Estimates, from a fitted model

Columns: ML-estimated band-gap energy [eV]; ML-estimated thermal conductivity [W/(m K)]; ML-estimated formation enthalpy [eV/atom]
Ba4Ti3S9Cl2, 1.32 0.58 -2.04
Ba2SiSe4, 3.00 0.82 -1.70
Cs2AgBiBr1.77I4.23, 2.00 0.277 -1.05
KLaSiS4, 3.86 1.18 -1.71
Ca4Fe(SbO5)2, 2.62 2.40 -2.56
Yb0.98Eu0.02Cl3, 3.98 1.30 -2.52
Ga5As0.44C3N0.56, 1.43 5.2 0.05
Ca4SrS5, 4.25 7.2 -2.47
InBi0.95La0.05Se3O9, 3.89 1.17 -1.18
MoS0.5Se1.5, 1.65 24.7 -0.83
ZnCu2GeTe2.76S1.24, 1.05 2.04 -0.34
Ga3AgTe3.5S1.5, 1.51 0.80 -0.52
NaSb0.8Bi0.2Se2, 0.94 0.60 -0.66
ZnO0.9956I0.0044, 3.26 36.2 -1.82
Mo0.69W0.31S1.01Se0.99, 1.73 29.3 -0.84
RbNiI3, 1.48 0.67 -0.86